A fitted model's guesses for possibly hypothetical materials (not first-principles results):

crystal	space group	method	rigidity modulus [GPa]
monoclinic Be₂GaPN₄	Pc	ML-r²SCAN+rVV10	170
rhombohedral MnGa₃Ni₆Sn₄Pd₁₈	R3m	ML-r2SCAN	52
OsO4	I-42m	ML-r2SCAN	6.7
V2FeIn	F-43m	ML-r2SCAN	55
monoclinic Na₄CdSi₂Se₆	C2	ML-r2SCAN	16.5
rhombohedral scandium zinc platinum oxide Sc₂ZnPtO₆	R-3	ML-r2SCAN	61
triclinic palladium ruthenium fluoride PdRuF₅	P-1	ML-r2SCAN	16.3
orthorhombic sodium zirconium palladium nitride NaZr₃Pd₂N	Pmma	ML-r2SCAN	40.2
trigonal aluminum silver boride Al₉Ag₃B₈	P3₁	ML-r2SCAN	72
monoclinic tin yttrium telluride SnYTe₂	P2₁/c	ML-r2SCAN	16.3
triclinic SrMgTlSb₂F	P-1	ML-r²SCAN+rVV10	16.2
monoclinic barium lithium fluoride BaLi₂F₈	C2/m	ML-r²SCAN+rVV10	17.7
monoclinic Ba₂NiRhB₂C₂	P2₁/m	ML-r2SCAN	34.1
AgMnInTe3	P21/m	ML-r²SCAN+rVV10	13.5
monoclinic LiCaLuMgS₄	P2/m	ML-r2SCAN	42.1
orthorhombic Sr₂PdPtZn intermetallic	Imm2	ML-r2SCAN	28.5